Values estimated by a neural network (not simulated directly):

Sr2NiTeO6 [I4/m, No. 87] was studied in ML-r2SCAN and HSE06, where its total (electronic + ionic) dielectric constant equals 14.2.
Within ML-DFT-r2SCAN, Co-P metallic glass (8 at.% P, balance Co) (remark: a learned potential made the glass) is found to have a density of 8.60 g/cm3.
P21/m Pt6Si5(001) on Pnma TaVO5(100) was studied in ML-r2SCAN+rVV10 (remark: this method failed a lab check), where its work of interfacial separation equals 1.03 J m⁻².
Cu3Mo3N8 [P-6, No. 174] was studied in ML-DFT-HSE06, where its formation enthalpy equals 0.09 eV/atom.
Y and Ni on each other's sites in BaNi2Y2 [P4/mmm] (charge: 0) was studied in ML-DFT-r2SCAN, where its total energy change on exchanging the positions of two nearby atoms equals 2.63 eV.
Zn_Li in Li4GeRuO6 [C2, No. 5] (in the growth regime where the defect forms most readily) was studied in ML-r2SCAN with HSE06 band edges (remark: further charges may be stable), where its defect formation energy at mid-gap equals 0.45 eV.
Within ML-r2SCAN+rVV10, Ca(111) on NbO(110) (niobium monoxide structure) (remark: this method failed a lab check) is found to have a work of separation (WoS) of 2.30 J m⁻².
Si_Mg in MgSiSb2 [Pna21, No. 33] was studied in ML-r2SCAN with HSE06 band edges (remark: further charges may be stable), where its (+/0) level relative to the valence band maximum equals 0.68 eV.
The (111) surface of MgVO2 [P2/c] (from the bulk band edges) was studied in ML-DFT-r2SCAN, where its ionization potential (IP) equals 2.27 eV.
Within ML-DFT-r2SCAN, Ni-Co-B metallic glass (28 at.% Co and 16 at.% B, balance Ni) (remark: a learned potential made the glass) is found to have a density of 8.52 g/cm3.
Within ML-DFT-r2SCAN, Ca2Tb4Al3Ge9 [P-4m2, No. 115] (remark: 4f levels left out) is found to have an estimated Eg of 0.00 eV.
monolayer WSSe (S side down) on TiTe2 was studied in ML-r2SCAN+rVV10 with HSE06 band edges (remark: this method failed a lab check), where its ΦBn equals 0.96 eV.
Within ML-DFT-r2SCAN, a TiTaN(001) slab [P4/nmm, No. 129] is found to have a surface energy γ of 1.81 J m⁻².
the face-centered cubic Ag (111)/cubic PbS (110) interface was studied in ML-r2SCAN+rVV10 with HSE06 band edges (remark: this method failed a lab check), where its ΦBn equals -0.19 eV.
Within ML-DFT-r2SCAN, a BaAl2O4(11-20) slab [P63, No. 173] is found to have a surface energy γ of 1.44 J m⁻².
Within ML-r2SCAN with HSE06 band edges, an Ir/ZnO (0001) stack (remark: this method failed a lab check) is found to have a ΦBn of 1.10 eV.
Within ML-r2SCAN+rVV10, P17H16N4 [Pc, No. 7] is found to have a hole effective mass of 4.9 m_e.
Within ML-DFT-r2SCAN, the (40-1) surface of Ga3AlTeSe3 [Cm] is found to have an ionization potential (IP) of 5.55 eV.
Within ML-DFT-r2SCAN, a Sr6ZrO8(211) slab [Fm-3m, No. 225] is found to have a NH3 adsorption energy (r2SCAN) of -1.33 eV.
the a-SiO2/a-HfO2 heterostructure with a ternary oxide interlayer of 75 cation% Ac and 25 cation% Ba was studied in ML-DFT-r2SCAN (remark: a learned potential made the glass; this method failed a lab check; the HfO2 is largely crystalline), where its change in threshold voltage equals -0.826 V.
Within ML-r2SCAN+rVV10 with HSE06 band edges, the rhombohedral CaCN2 (01-12)/cubic Rb2Se (110) interface is found to have a valence band lineup (film measured from the substrate) of -0.70 eV.
Within ML-DFT-r2SCAN, amorphous zirconium scandium tantalum magnesium oxide (Sc/(Zr+Sc+Ta+Mg) = 0.31, Ta/(Zr+Sc+Ta+Mg) = 0.14, Mg/(Zr+Sc+Ta+Mg) = 0.05) (remark: a learned potential made the glass) is found to have a dielectric constant κ (static) of 22.3.
TiCoSn [Pnma, No. 62] was studied in ML-DFT-r2SCAN, where its plasma frequency equals 1.83 eV.
Within ML-DFT-r2SCAN, the (104) surface of Tm2RuAl [P4/mmm] is found to have a surface energy γ of 1.50 J m⁻².
cubic MgSe (100) on trigonal Ge2Sb2Te5 (0001) was studied in ML-r2SCAN+rVV10 (remark: this method failed a lab check), where its work of interfacial separation equals 0.32 J m⁻².
Within ML-DD-RSH-CAM with spin-orbit coupling, Ta3Ir4Ge2Sb3 [Fmm2, No. 42] is found to have an estimated Eg of 1.01 eV.
a-Se-Ge-Sb-S (14 at.% Ge, 11 at.% Sb and 4 at.% S, balance Se) was studied in ML-r2SCAN+rVV10 (remark: a learned potential made the glass), where its density equals 4.39 g/cm3.
Within ML-DFT-r2SCAN, a PtCuAl(110) slab [F-43m, No. 216] is found to have an electron work function of 4.72 eV.
Within ML-r2SCAN with HSE06 band edges, C_Se in ordered ZnSe0.75S0.25 [R3m, No. 160] (in the growth regime where the defect forms most readily) (remark: further charges may be stable) is found to have a defect formation energy at mid-gap of 3.35 eV.
Within ML-DFT-HSE06, BaAg4GeSe5 [P-1, No. 2] is found to have an electronic contribution to the dielectric constant of 7.21.
The (010) surface of In2HgSiF4 [Pmn21] (from the bulk band edges) was studied in ML-DFT-HSE06, where its ionization potential (IP) equals 4.94 eV.
a LaIr5/Ge (111) stack was studied in ML-DFT-r2SCAN, where its γ_int equals -0.87 J m⁻².